Every entry in this file is a machine-learned estimate of what the listed functional would return, not a calculated or measured result. Some random noise has been added.

For the binding energy (positive if they attract) (between neutral defects) for Y on Si's site next to interstitial Cl in diamond cubic Si (Fd-3m), the ML-predicted HSE06 value is 2.3 eV.
The ML-predicted HSE06 result for the trap binding energy (last interstitial only, all species neutral, positive if trapped) of the defect in Ge made by adding a single silver interstitial to the Te3V complex is 2.0 eV.
ML-predicted r2SCAN+rVV10 | the NiAl(110)/CoSi(001) interface with hydrogen at 1/3 monolayer coverage (remark: this method has passed no lab check, and failed one on pairs that react) | impurity-modified work of separation | 2.35 J/m2
The ML-predicted r²SCAN result for the segregation energy per atom (most stable interface position minus a position inside the semiconductor) of selenium substituting for Si at the boundary between SiGe(110) and a film of Zr5Ge3 (remark: an idealized interface) is about -2.7 eV.
ML-predicted r2SCAN+rVV10 work of adhesion (energy per area to part the interface into relaxed surfaces, leaving the impurity where the energy is lower) for Ca(111) in contact with Al-terminated V2AlC(0001) across an interface containing sulfur impurities at 3.2e14 cm⁻² (remark: this method has passed no lab check, and failed one on pairs that react): about 1.9 J/m2.
For reference, the ML-predicted HSE06 binding energy E_b (neutral defects, positive if bound) for a Ru interstitial next to O-site Si (Ru(i)–Si(O)) in cubic scandium sesquioxide (Ia-3) is 4.0 eV.
System: S in an interstitial position adjacent to substitutional La (S_i–La_Si) in Si; functional: ML-predicted HSE06; binding energy (positive if they attract) (between neutral defects): about 1.8 eV.
ML-predicted HSE06 predicts the E_bind (positive if bound) for neutral defects for a complex of a missing S atom and a substitutional P impurity at the S site in cubic zinc sulfide to be about 3.05 eV.
The table lists the ML-predicted r²SCAN segregation energy (best interface site versus semiconductor bulk, negative values favour pile-up) for palladium at an interstitial site at the ZrAg/Ge(100) interface (remark: an idealized interface) as -2.6 eV.
Within the ML-predicted r²SCAN approximation, the interfacial segregation energy (energy at the preferred interface site, taking the semiconductor interior as zero) for interstitial copper at the buried interface of Ga0.7La0.3O1.5-covered Si(100) (remark: an idealized interface; a learned potential made the glass) takes the value -0.6 eV.
